Learned estimates of DFT results for possibly hypothetical materials (not simulated directly).

orthorhombic Mo2C (101)/cubic SrTiO3 (100)
functional: ML-r2SCAN+rVV10
remark: this method failed a lab check
work of separation: 2.53 J/m²

CN4Zr5 in Cmcm
functional: ML-HSE06
estimated band gap: 0.00 eV

bilayer B4Te3Se3
functional: ML-r2SCAN+rVV10
remark: this method failed a lab check
work of separation: 0.307 J/m²

Cu2MgO16Se4Sr in C2/c, calculated at 300 K
functional: ML-r²SCAN
isotopically pure lattice thermal conductivity: 1.57 W/(m K)

CdMgSe4Zn2 in I-42m, Co substitutional on Cd, at the allowed chemical potentials that minimize its formation energy
functional: ML-r2SCAN+rVV10 with HSE06 band edges
remark: further charges may be stable
formation energy with Fermi level in mid gap: 0.18 eV

(010)-oriented AuCeSe2SrTe surface in C2/m, from the bulk band edges
functional: ML-HSE06
ionization potential: 4.49 eV

(001)-oriented Co3Mn surface in Immm
functional: ML-r²SCAN
work function: 4.26 eV

Rh (110)/Bi2Se3 monolayer
functional: ML-r2SCAN+rVV10 with HSE06 band edges
remark: this method failed a lab check
electron barrier: -0.49 eV

AgNbO3/KTaO3 on PbTiO3(001)
functional: an ML model of a dielectric-dependent hybrid + SOC
remark: this method failed a lab check
electron barrier from the first layer into the second: 0.61 eV

V dissolved in Ni at 650 K
functional: ML-r²SCAN
free energy of segregation to grain boundaries: -0.19 eV

(001)-oriented C6CaY2 surface in I4/mmm
functional: ML-r²SCAN
work function: 3.25 eV

Rb2AgVTe4 in Fddd, (101) surface
functional: ML-r2SCAN+D4
surface energy: 0.19 J/m²

Pd (111)/β-gallia-structured Al2O3 (100)
functional: ML-r2SCAN+rVV10 with HSE06 band edges
electron barrier: 3.27 eV

CuInSi2As4 in I-4, In migration by the interstitial mechanism, charge: 3, path: the easiest
functional: ML-HSE06 on a learned potential's paths
migration barrier: 0.64 eV

Bi in Mo at 750 K
functional: ML-r²SCAN
free energy of segregation to grain boundaries: -1.61 eV

P4/mmm FePd(001) on Pm-3m Ti3InN(100)
functional: ML-r2SCAN+rVV10
remark: this method failed a lab check
work of separation: 3.94 J/m²

Sc4Ge2N in Pbam
functional: ML-r²SCAN
estimated band gap: 0.00 eV

amorphous SnO2–ZnO–In2O3 (69.9 mol% SnO2, 20.8 mol% ZnO, 9.3 mol% In2O3)
functional: ML-r²SCAN
remark: a learned potential made the glass
static dielectric constant: 14.9

GaIn3P4 in P3
functional: ML-r²SCAN
electronic permittivity by r2SCAN: 9.6

O8Ti3Zn2 in P4_332
functional: ML-r2SCANh
remark: without LO-TO splitting
top optical phonon: 769 cm⁻¹

Ru3Ba/a-HfSiO4 interface
functional: ML-r²SCAN
remark: a learned potential made the glass
unrelaxed work of separation: 1.64 J/m²

CuPt2Zn8 in P-1
functional: ML-r²SCAN
plasma frequency: 6.49 eV

amorphous Sn10Te82S8 (at.%)
functional: ML-r2SCAN+rVV10
remark: a learned potential made the glass
density: 5.68 g/cm³

(021)-oriented BiCe2Ni2 surface in Cmmm
functional: ML-RPBE
adsorption energy of H by RPBE: -0.52 eV

Al3AuFe8NiTi5 in P4/nmm
functional: ML-r²SCAN
shear modulus: 95 GPa

amorphous (In2O3)0.307(ZnO)0.327(WO3)0.235(SnO2)0.131
functional: ML-r2SCAN+rVV10
remark: a learned potential made the glass
density: 6.72 g/cm³

amorphous (SnO2)0.611(La2O3)0.198(SiO2)0.108(ZnO)0.084
functional: ML-r2SCAN+rVV10
remark: a learned potential made the glass
formation energy: -2.50 eV/atom

BaO13Si3Y4 in P6_3
functional: ML-r²SCAN
remark: without LO-TO splitting
top optical phonon: 1035 cm⁻¹

amorphous Si91S9 (at.%)
functional: ML-r2SCAN+D3
remark: a learned potential made the glass
formation energy: -0.40 eV/atom

CaO7Pr2Sc2 in Cmc2_1
functional: ML-r2SCAN+rVV10
hole mass: 2.79 m_e

Li3MgO10Pr5 in P2_1/c
functional: ML-r²SCAN
hole mass: 2.21 m_e

(0001)-oriented As2S2Se surface in R-3m
functional: an ML model of the study of adsorption in HSE06 (starting from r2SCAN's structures)
adsorption energy of N by HSE06: 2.34 eV